Learned estimates of DFT results for materials that may not exist (not calculations):

* amorphous Ge33Sb14S46Se7: ML-r2SCAN+D3 (remark: a learned potential made the glass) estimated gap without tail states 1.66 eV
* amorphous 56Ga2O3–44Sc2O3 (mol%): ML-HSE06 (remark: a learned potential made the glass) estimated gap with tail states 4.60 eV
* amorphous Ge12Sb11Se51Te26: ML-HSE06 (remark: a learned potential made the glass) estimated gap without tail states 1.71 eV
* amorphous As19Ge4Si5Se72: ML-HSE06 (remark: a learned potential made the glass) estimated gap without tail states 2.32 eV
* amorphous Ge14As14Sb8Se35S29: ML-r2SCAN+D3 (remark: a learned potential made the glass) estimated gap without tail states 1.96 eV
* amorphous Si0.78Ca0.15Al0.07O1.189N0.418: ML-HSE06 (remark: a learned potential made the glass) estimated gap with tail states 4.61 eV
* amorphous As6Te75Se19: ML-r2SCAN+D3 (remark: a learned potential made the glass) estimated gap without tail states 0.92 eV
* amorphous 56.5MgO–34.8SiO2–8.7Al2O3 (mol%): ML-HSE06 (remark: a learned potential made the glass) estimated gap with tail states 5.18 eV
* amorphous Si59Mg21La13Al7 oxide: ML-r²SCAN (remark: a learned potential made the glass) estimated gap with tail states 4.37 eV
* amorphous 60.7MgO–11.3Ta2O5–20.2SiO2–7.7Al2O3 (mol%): ML-HSE06 (remark: a learned potential made the glass) estimated gap with tail states 5.18 eV
* amorphous Sb21Si19Te49S11: ML-r2SCAN+D3 (remark: a learned potential made the glass) estimated gap without tail states 1.38 eV
* amorphous Si0.92Y0.08O1.524N0.29: ML-r²SCAN (remark: a learned potential made the glass) estimated gap with tail states 3.86 eV